Calculated results with some random noise added

According to approximate HSE06, a single O vacancy paired with the Si vacancy at nearest-neighbour distance in α-quartz SiO2 (remark: v_O–v_Si(-2) may not be converged; the host may rearrange around v_Si(-2)) has an energy lowering upon pairing, v_O(0) + v_Si(-2) → v_O–v_Si(-2) of 5.62 eV. According to approximate HSE06, Ge on the Si sublattice adjacent to the F_i defect in 4H-SiC (space group P63mc) has a stabilization energy of the pair in Ge_Si(0) + F_i(-1) → Ge_Si–F_i(-1) of 0.25 eV. According to approximate HSE06, Al on C's site next to N on C's site in diamond (C) has an energy gain upon Al_C(0) + N_C(+1) → Al_C–N_C(+1) of 2.1 eV. At the approximate HSE06 level, a vacant Al site adjacent to the Cl_O substitutional defect in α-Al2O3 (remark: Cl_O–v_Al can rearrange into a lower defect; v_Al can rearrange into a lower defect) shows a binding energy of the pair in charge state -1 of 3.11 eV. According to approximate HSE06, the first-neighbour pair formed by a vacant O site and the O monovacancy in monoclinic ZrO2 (space group P21/c) has an energy released by the reaction v_O(+2) + v_O(+2) → v_O–v_O(+4) of -0.79 eV. According to approximate HSE06, the 1NN complex of the F-on-O substitution with one P atom in place of a host Ge atom in α-quartz GeO2 has a binding energy for E_F pinned at mid-gap of -0.15 eV. According to approximate HSE06, a complex of a Si_Hf substitution and a vacant zirconium site in Hf0.5Zr0.5O2 in hafnia's polar orthorhombic form, with Hf and Zr in alternate (001) planes (remark: the host may rearrange around Si_Hf–v_Zr(-1); Si_Hf–v_Zr can rearrange into a lower defect; the host may rearrange around v_Zr(-1); v_Zr can rearrange into a lower defect) has a binding energy (positive if they attract) (Si_Hf(0) + v_Zr(-1) → Si_Hf–v_Zr(-1)) of 0.95 eV. At the approximate HSE06 level, an interstitial O atom and O at an interstitial site side by side in bixbyite In2O3 (space group Ia-3) shows a complex binding energy, O_i(+1) + O_i(+1) → O_i–O_i(+2) of 0.26 eV. According to approximate HSE06, F on O's site next to La on Zr's site in zircon, ZrSiO4 has a neutral-state association energy of 5.71 eV. At the approximate HSE06 level, a Si_Hf substitution next to Ti at a Hf site in polar orthorhombic HfO2 shows a binding energy of the 0 complex of 0.88 eV. At the approximate HSE06 level, a nearest-neighbor pair of a missing Sr atom and a Sc atom occupying a Ti site in tetragonal SrTiO3 (space group I4/mcm) (remark: sensitive to the host's soft mode; the perfect host can distort, which the reference lacks; the host may rearrange around Sc_Ti–v_Sr(0); the host may rearrange around v_Sr(0)) shows a complex binding energy with E_F at the host's own trapped hole's level of 0.97 eV. According to approximate HSE06, Si on N's site next to Si on N's site in β-Si3N4 (space group P63/m) has a binding energy (positive if they attract) (Si_N(-1) + Si_N(+1) → Si_N–Si_N(0)) of 3.42 eV.